Formula	Space group	System	Method	Remark	Result
orthorhombic Zn3Cd4Se4O3	Pna21	-	ML-DFT (r2SCAN)	-	electronic part of the relative permittivity at the r²SCAN level 6.40
(10-1)-oriented monoclinic La8Ag2Al surface	C2/m	-	ML-DFT (r2SCAN)	-	WF 2.86 eV
a-SiO2/a-HfO2 heterostructure with a ternary oxide interlayer of 75 cation% Ta and 25 cation% P	-	-	ML-DFT (r2SCAN)	a learned potential made the glass; this method failed a lab check; the HfO2 is largely crystalline	threshold voltage shift -0.307 V
amorphous W68N32 at 2.320 g/cm³	-	-	ML-DFT (r2SCAN)	a learned potential made the glass	low-frequency dielectric constant 17.4
TiS2–1L-MoS2 interface	-	-	ML-r2SCAN+rVV10 with HSE06 band edges	this method failed a lab check	n-type Schottky barrier 1.61 eV
a-As21Ge20Se46Sn13	-	-	ML-r2SCAN+rVV10	a learned potential made the glass	modulus of elasticity in tension 24.8 GPa
CuCeF6	P-1	-	ML-hybrid DFT (HSE06)	-	optical dielectric constant 2.56
MnAsS4	C2/m	-	ML-DFT (r2SCAN)	-	incompressibility 35.2 GPa
(010)-oriented monoclinic Zn3Te2Se surface	Cc	from the bulk band edges	ML-hybrid DFT (HSE06)	-	ionization energy 5.77 eV
Ta2PdTe6 in bilayer form	-	-	ML-r2SCAN+rVV10	this method failed a lab check	interlayer separation energy 0.352 J/m²
TaSiGa2	P4/mmm	-	ML-DFT (PBEsol)	-	shear modulus 34.8 GPa
(001)-oriented tetragonal Ir3P2 surface	P-4m2	-	ML-DFT (r2SCAN)	-	WF 5.27 eV
Zn2Ta2O7	Fd-3m	-	ML-HSE06, on the structure from r2SCAN+rVV10	-	ε_∞ (HSE06) 4.73
LaCuGe3	I4mm	-	ML-DFT (r2SCAN)	-	incompressibility 87 GPa
monolayer α-In2Se3 (octahedral In down) on TaN(100)	-	-	ML-r2SCAN+rVV10	-	unrelaxed W_sep 2.91 J/m²
monoclinic K12At2I2Cl11	C2/m	-	ML-r2SCAN+rVV10	-	estimated energy band gap 0.64 eV
monoclinic ThMoRuO6	Cc	-	ML-r2SCAN+U	-	electron effective mass m* 7.3 mₑ
Pm3Nb2N6	I4/mmm	neutral N vacancy, N-rich	ML-DFT (r2SCAN)	-	formation enthalpy 2.70 eV
Ca2GeO4	P4/mmm	(001) surface	ML-DFT (r2SCAN)	-	surface energy γ 0.93 J/m²
tetragonal YTi2Ir3	P4/mmm	-	ML-DFT (r2SCAN)	-	estimated energy band gap 0.00 eV
RuAl (110)/CaMoO4 (001) (scheelite type) interface	-	-	ML-r2SCAN+rVV10 with HSE06 band edges	-	n-type Schottky barrier 0.71 eV
WO3 (001) on bcc W (100), coincidence cell 4	-	-	ML-r2SCAN+rVV10	this method failed a lab check	work of interfacial separation 2.53 J/m²
(001)-oriented orthorhombic PdRh2Cu surface	Cmmm	-	ML-DFT (r2SCAN)	-	WF 4.77 eV
triclinic BaCaI2Cl2	P-1	-	ML-r2SCAN+rVV10	-	effective mass of a hole (m*_h) 2.11 mₑ